Output of a DFT surrogate for real and hypothetical materials (not first-principles results):

monoclinic Cr$_2$LiO$_8$Sb (C2/c, monoclinic) | ML-HSE06 hybrid DFT | optical dielectric constant: 4.16